Approximate values from a learned model for known or invented materials:

* CaSe3 [P-421m], N on Se's site: ML-DD-RSH-CAM (remark: further charges may be stable) (0/1−) defect level above the top of the valence band 1.09 eV
* silver calcium erbium sulfide AgCaErS3 [Cm, no. 8], silver vacancy: ML-DFT-HSE06 (remark: further charges may be stable; 4f levels left out) (0/1−) defect level above the top of the valence band 0.06 eV
* lithium beryllium nitride LiBeN [P2_1/c, no. 14], nitrogen vacancy: ML-DFT-HSE06 (remark: further charges may be stable) (0/1−) defect level above the top of the valence band 3.87 eV
* tin selenide SnSe [F-43m, no. 216], carbon-for-selenium substitution: ML-DFT-HSE06 (remark: further charges may be stable) (0/1−) defect level above the top of the valence band 0.19 eV
* K2SeI6 [P2_1/c, no. 14], iodine vacancy: ML-r²SCAN+rVV10 with HSE06 band edges (remark: further charges may be stable) (0/1−) defect level above the top of the valence band 1.29 eV
* Al2GeSe [I-42d], As on Se's site: ML-DFT-HSE06 (remark: further charges may be stable) (0/1−) defect level above the top of the valence band 0.19 eV
* AlAgGeS4 [I-4, no. 82], sulfur vacancy: ML-DD-RSH-CAM (remark: further charges may be stable) (0/1−) defect level above the top of the valence band 2.82 eV
* Li4KAsS5 [P-1, no. 2], nitrogen-for-sulfur substitution: ML-DD-RSH-CAM (remark: further charges may be stable) (0/1−) defect level above the top of the valence band 2.30 eV
* strontium zinc palladium oxide Sr2ZnPdO5 [Cmc2_1, no. 36], zinc on the palladium site: ML-DFT-HSE06 (remark: further charges may be stable) (0/1−) defect level above the top of the valence band 0.47 eV
* Pa2Ca4Na3K3S12 [I4/mmm, no. 139], protactinium vacancy: ML-DFT-HSE06 (remark: further charges may be stable) (0/1−) defect level above the top of the valence band 1.53 eV
* PbLu2S4 [Pnma], Pb vacancy: ML-DFT-HSE06 (remark: further charges may be stable) (0/1−) defect level above the top of the valence band 0.27 eV
* GaAlAs2 [I-42d], Cd on Ga's site: ML-r²SCAN with HSE06 band edges (remark: further charges may be stable) (0/1−) defect level above the top of the valence band 0.03 eV
* silver lanthanum aluminum oxide Ag2LaAlO4 [P-3m1, no. 164], silver on the lanthanum site: ML-DFT-HSE06 (remark: further charges may be stable) (0/1−) defect level above the top of the valence band 1.01 eV
* Ag2WS4 [C2/m], V on Ag's site: ML-DFT-HSE06 (remark: further charges may be stable) (0/1−) defect level above the top of the valence band 1.30 eV
* CsTlGeTeS2 [Pnma], Tl vacancy: ML-DD-RSH-CAM (remark: further charges may be stable) (0/1−) defect level above the top of the valence band 0.40 eV
* CH3N5 [P212121], Al on C's site: ML-DD-RSH-CAM (remark: further charges may be stable) (0/1−) defect level above the top of the valence band 3.28 eV